Properties predicted by machine learning (not calculations)

ML-r²SCAN with HSE06 band edges run on YScTe2SeS [P-1], Y vacancy, in the growth that favours it most (remark: further charges may be stable) finished: midgap formation energy = 1.4 eV
ML-r²SCAN with HSE06 band edges run on Ti4Li2S9 [P-3c1], titanium vacancy, at the allowed chemical potentials that minimize its formation energy (remark: further charges may be stable) finished: midgap formation energy = 1.8 eV
ML-r²SCAN with HSE06 band edges run on NaCa2Pb3O9At [P-1], astatine vacancy, at the allowed chemical potentials that minimize its formation energy (remark: further charges may be stable) finished: midgap formation energy = 1.5 eV
ML-r²SCAN with HSE06 band edges run on MgGa2GeN4 [I-42m], Cu on Ga's site, in the growth that favours it most (remark: further charges may be stable) finished: midgap formation energy = 3.7 eV
ML-r²SCAN with HSE06 band edges run on Mg2SiO4 [P-3m1], Li on Mg's site, in the growth that favours it most (remark: further charges may be stable) finished: midgap formation energy = 0.0 eV
ML-r²SCAN+rVV10 with HSE06 band edges run on Ba5Sb8S17 [C2/c], lanthanum incorporated on the barium sublattice, at the allowed chemical potentials that minimize its formation energy (remark: further charges may be stable) finished: midgap formation energy = 0.3 eV
ML-r²SCAN with HSE06 band edges run on BaBe2P2O8 [P2_1/c], antisite beryllium on the barium sublattice, at the allowed chemical potentials that minimize its formation energy (remark: further charges may be stable) finished: midgap formation energy = 2.4 eV
ML-r²SCAN with HSE06 band edges run on TeO3 [P-1], nitrogen incorporated on the oxygen sublattice, at the allowed chemical potentials that minimize its formation energy (remark: further charges may be stable) finished: midgap formation energy = 4.4 eV
ML-r²SCAN with HSE06 band edges run on Bi2CaO4 [C2/m], tin incorporated on the bismuth sublattice, at the allowed chemical potentials that minimize its formation energy (remark: further charges may be stable) finished: midgap formation energy = 1.3 eV
an ML model of the study of a defect (r²SCAN+rVV10, against HSE06's band edges) run on Bi3ScBa3 [Cmce], palladium incorporated on the scandium sublattice (remark: further charges may be stable) finished: defect formation energy (DFE) with EF at the center of the band gap, under defect-favoring growth conditions = 1.7 eV
an ML model of the study of a defect (r²SCAN, against HSE06's band edges) run on CuBiOS [P4/nmm], magnesium incorporated on the copper sublattice (remark: further charges may be stable) finished: defect formation energy (DFE) with EF at the center of the band gap, under defect-favoring growth conditions = 1.6 eV
an ML model of the study of a defect (r²SCAN, against HSE06's band edges) run on FeGeSi30 [P1], fluorine in an interstitial position (remark: further charges may be stable) finished: defect formation energy (DFE) with EF at the center of the band gap, under defect-favoring growth conditions = 1.8 eV
ML-r²SCAN+rVV10 with HSE06 band edges run on GeS2 [P21/c], Al on Ge's site, in the growth that favours it most (remark: further charges may be stable) finished: midgap formation energy = 0.3 eV
ML-r²SCAN with HSE06 band edges run on Ac6AsP5 [C2/m], interstitial phosphorus, at the allowed chemical potentials that minimize its formation energy (remark: further charges may be stable) finished: midgap formation energy = 1.5 eV
ML-r²SCAN+rVV10 with HSE06 band edges run on InSiTe3 [R-3], nitrogen incorporated on the tellurium sublattice, at the allowed chemical potentials that minimize its formation energy (remark: further charges may be stable) finished: midgap formation energy = 3.5 eV
ML-r²SCAN with HSE06 band edges run on YCuTeS [P21/c], N on S's site, in the growth that favours it most (remark: further charges may be stable) finished: midgap formation energy = 1.8 eV
ML-r²SCAN+rVV10 with HSE06 band edges run on Ge3OSe2 [P3m1], antisite oxygen on the selenium sublattice, at the allowed chemical potentials that minimize its formation energy (remark: further charges may be stable) finished: midgap formation energy = 0.7 eV
an ML model of the study of a defect (r²SCAN, against HSE06's band edges, with one trapped carrier's self-interaction removed) run on Sc2CaO4 [Fd-3m], calcium vacancy (remark: further charges may be stable) finished: defect formation energy (DFE) with EF at the center of the band gap, under defect-favoring growth conditions = 1.4 eV
ML-r²SCAN with HSE06 band edges run on SrZn(CO3)2 [Pmc21], Zn vacancy, in the growth that favours it most (remark: further charges may be stable) finished: midgap formation energy = 0.4 eV
ML-r²SCAN with HSE06 band edges run on BaCu2SnS4 [P3121], N on S's site, in the growth that favours it most (remark: further charges may be stable) finished: midgap formation energy = 2.9 eV
ML-r²SCAN with HSE06 band edges run on B2CS [P-4m2], zinc incorporated on the boron sublattice, at the allowed chemical potentials that minimize its formation energy (remark: further charges may be stable) finished: midgap formation energy = 3.4 eV
an ML model of the study of a defect (r²SCAN, against HSE06's band edges) run on wurtzite-stannite ZnAg2SiS4, hydrogen in an interstitial position (remark: further charges may be stable) finished: defect formation energy (DFE) with EF at the center of the band gap, under defect-favoring growth conditions = 1.7 eV
ML-r²SCAN with HSE06 band edges run on MgBaTe2O7 [Ama2], chlorine incorporated on the oxygen sublattice, at the allowed chemical potentials that minimize its formation energy (remark: further charges may be stable) finished: midgap formation energy = 1.8 eV
ML-r²SCAN with HSE06 band edges run on CaSeO4 [Cmcm], magnesium incorporated on the calcium sublattice, at the allowed chemical potentials that minimize its formation energy (remark: further charges may be stable) finished: midgap formation energy = 0.6 eV
ML-r²SCAN with HSE06 band edges run on Sr2Si [Fm-3m], aluminum incorporated on the strontium sublattice, at the allowed chemical potentials that minimize its formation energy (remark: further charges may be stable) finished: midgap formation energy = 1.0 eV
ML-r²SCAN+rVV10 with HSE06 band edges run on Rb2AgTaS4 [Fddd], interstitial S, in the growth that favours it most (remark: further charges may be stable) finished: midgap formation energy = 0.7 eV
ML-r²SCAN with HSE06 band edges run on Sn2MgSr4N6 [Fddd], magnesium vacancy, at the allowed chemical potentials that minimize its formation energy (remark: further charges may be stable) finished: midgap formation energy = 3.3 eV
an ML model of the study of a defect (r²SCAN+rVV10, against HSE06's band edges) run on Zr2HfCl6 [Cm], hydrogen in an interstitial position (remark: further charges may be stable) finished: defect formation energy (DFE) with EF at the center of the band gap, under defect-favoring growth conditions = 0.9 eV
ML-r²SCAN with HSE06 band edges run on BeNa2GeSe4 [I-4], beryllium vacancy, at the allowed chemical potentials that minimize its formation energy (remark: further charges may be stable) finished: midgap formation energy = 0.6 eV
ML-r²SCAN with HSE06 band edges run on TiSnO4 [I41md], interstitial Al, in the growth that favours it most (remark: further charges may be stable) finished: midgap formation energy = -1.3 eV
ML-r²SCAN with HSE06 band edges run on Ga2MgSrO5 [P2_1/c], oxygen vacancy, at the allowed chemical potentials that minimize its formation energy (remark: further charges may be stable) finished: midgap formation energy = 0.5 eV
ML-r²SCAN+rVV10 with HSE06 band edges run on YLaSiS5 [P2_12_12_1], hydrogen in an interstitial position, at the allowed chemical potentials that minimize its formation energy (remark: further charges may be stable) finished: midgap formation energy = 1.4 eV